Estimates for ideal, clean interfaces

| crystal | functional | remark | work of separation [J/m²] |
|---|---|---|---|
| rhombohedral AlF₃(0001) with a tetragonal TiSb₂(110) overlayer | ML-predicted r²SCAN+rVV10 | this method failed a lab check: work of separation | 0.57 |
| Pt₃Sn(111) on a rock salt-type BaO(110) substrate | ML-predicted r²SCAN+rVV10 | this method failed a lab check: a work of adhesion's change between two substrates | 1.2 |
| tetragonal Th₂N₂Te(101) with a cubic CoAl(111) overlayer | ML-predicted r²SCAN+rVV10 | this method failed a lab check: work of separation | 2.08 |
| cubic MgAu(110) with a L10 NbIr(110) overlayer | ML-predicted r²SCAN+rVV10 | - | 2.95 |
| zinc-blende BeTe(100) with an antiperovskite Ti₃AlN(100) overlayer | ML-predicted r²SCAN+rVV10 | this method failed a lab check: work of separation | 2 |
| cubic AgBr(110) with a cubic InP(100) overlayer | ML-predicted r²SCAN+rVV10 | - | 1.05 |
| P63/mmc Ti2GaN(0001) on I4/mmm HfH2(112) | ML-predicted r²SCAN+rVV10 | - | 2.98 |
| P-62m TaN(10-10) on Cmcm HfSi2(010) | ML-predicted r²SCAN+rVV10 | - | 3.68 |
| hexagonal Hf₂S(0001) with a cubic ScAl₃(100) overlayer | ML-predicted r²SCAN+rVV10 | - | 3.82 |
| P4/mmm TiAl(001) on P4/mbm Ta3B2(111) | ML-predicted r²SCAN+rVV10 | - | 5.17 |
| Pm-3m LuMg(100) on P4/nmm AgLaOS(001) | ML-predicted r²SCAN+rVV10 | this method failed a lab check: work of separation | 3.13 |
| cubic CsBr(110) with a hexagonal SrIn₂P₂(10-10) overlayer | ML-predicted r²SCAN+rVV10 | - | 0.31 |